Surrogate-model predictions

Calculations on Cl on O's site next to Li on Al's site in alpha-Al2O3 (R-3c) with ML-estimated hybrid DFT (HSE06) (remark: shallow levels aren't counted) yield a transition level above valence band (+2/+1) of 0.52 eV. Calculations on the In-N pair (In_Zr–N_O) in baddeleyite (ZrO2) with surrogate hybrid DFT (HSE06) (remark: shallow levels aren't counted) yield a transition level above valence band (+1/-2) of 2.14 eV. With estimated hybrid DFT (HSE06), we obtain for the Cl-O pair (Cl_O–O_Ce) in ceria (CeO2) (remark: shallow levels aren't counted) a transition level above valence band (+1/-1) of 2.35 eV. Calculations on the Si-C pair (Si_C–C_i) in cubic diamond (C) with ML-predicted hybrid DFT (HSE06) (remark: shallow levels aren't counted) yield a transition level above valence band (-1/-2) of 4.59 eV. Calculations on the F-Si pair (F_As–Si_As) in ZB GaAs with ML-estimated hybrid DFT (HSE06) (remark: shallow levels aren't counted) yield a transition level above valence band (+1/-1) of 0.96 eV. With ML-hybrid DFT (HSE06), we obtain for the C-Sb pair (C_O–Sb_Ge) in alpha-quartz GeO2 (P3121) (remark: shallow levels aren't counted) a transition level above valence band (+3/+1) of 1.59 eV. Calculations on the Na-S pair (Na_Mg–S_O) in rock-salt MgO with ML-hybrid DFT (HSE06) (remark: shallow levels aren't counted) yield a transition level above valence band (+1/0) of 1.09 eV. Calculations on the Be-H pair (Be_i–H_i) in monoclinic HfO2 (P21/c) with ML-estimated hybrid DFT (HSE06) (remark: shallow levels aren't counted) yield a transition level above valence band (+3/+1) of 3.16 eV.